# Learned estimates of DFT results for materials that may not exist

Crystal  Theory  Remark  Mass density (ρ) [g/cm^3]
melt-quenched amorphous Sc$_{14.3}$Hf$_{13.9}$Zr$_{10.4}$O$_{43.5}$N$_{17.8}$  ML-r2SCAN+rVV10  a learned potential made the glass  6.6
amorphous Na92Si8 oxynitride with 28% N  ML-r2SCAN+rVV10  a learned potential made the glass  2.7